Calculated results with some random noise added

Calculations on the nearest-neighbour pair of a single N atom replacing O and Sn substituting for Hf in monoclinic HfO2 [P21/c] with approximate HSE06 yield a +4/+2 level, VBM-referenced of 0.75 eV.
Calculations on a single La atom replacing Hf next to one W atom in place of a host Hf atom in Hf0.5Zr0.5O2 in hafnia's polar orthorhombic form, with Hf and Zr in alternate (001) planes with approximate HSE06 (remark: some electrons of La_Hf–W_Hf(-4) may be the host's own; some electrons of La_Hf–W_Hf(-5) may be the host's own; La_Hf–W_Hf(-5) may not be converged) yield a transition level above valence band (-4/-5) of 4.89 eV.
With approximate HSE06, we obtain for substitutional N on the O site and the Zr_La substitutional defect on neighbouring sites in A-La2O3 a ε(0/-2) − E_V of 4.81 eV.
Calculations on the nearest-neighbour configuration of the Ga-on-Mg substitution and the Mg monovacancy in rock-salt MgO with approximate HSE06 yield a transition level above valence band (+1/0) of 0.32 eV.
With approximate HSE06, we obtain for Si vacancy in 4H-SiC (remark: v_Si can rearrange into a lower defect) a ε(-1/-2) − E_V of 3 eV.
Calculations on a V_Si vacancy beside a P atom occupying a Ge site in SiGe, ordered as zinc blende (the real alloy is random) with approximate HSE06 yield a transition level above valence band (+1/0) of 0.31 eV.
With approximate HSE06, we obtain for a nearest-neighbor pair of a H atom at an interstitial site and a missing Zr atom in monoclinic ZrO2 (remark: the host may rearrange around v_Zr–H_i(-5); v_Zr–H_i(-5) may not be converged; at or just beyond a band edge in HSE06) a ε(-3/-5) − E_V of 4.99 eV.